Estimates, from a fitted model

Columns: ML-estimated resistivity ρ [μΩ cm]; ML-estimated θ_D [K]; ML-estimated bulk modulus [GPa]
Li0.97Mg5.03 (P63/mmc, hexagonal) 6.4 411 32.1
AgPb4Au 34 121 55
Cu0.95O0.05 4.8 338 142
ZrCoGe3 57 364 126
DyFe10Mo2 110 392 168
YNi10Mo2 50 408 191
HoIrSi2.4Ga0.6 90 335 143
PrSSb 77 266 72
PrAl1.09Si0.91 52 452 85
Mg3Si 34 444 50.0
CeRhIn2 62 196 85
CuIn2 (Fm-3m, cubic) 6.1 232 73
Cmcm CeMnAl3 90 377 92
YbTlCr4 (F-43m, cubic) 100 284 99
Ba3RbSb 250 105 10.7
Ga2W2C 47 343 167
Pr21Bi7C12Rh8 200 223 85
CrPtGa 100 282 154
Te4Nb2Fe 561 191 52
SmSn2Pd5 75 223 125
YbPb1.8Ge1.2 43 156 52
CeMnB4 80 671 188
Al0.75N0.25 50 604 103
TaRh4 22 404 272
Fm-3m HfBi 90 188 90
Li3Pt 10 266 51
NaSi2Pt4 50 254 168
K(NiCo)2 34 272 67
LuZn3 25 293 83
EuTe6 120 135 26.2
Ta2V3As3Si 150 386 176
Rh3In 37 287 199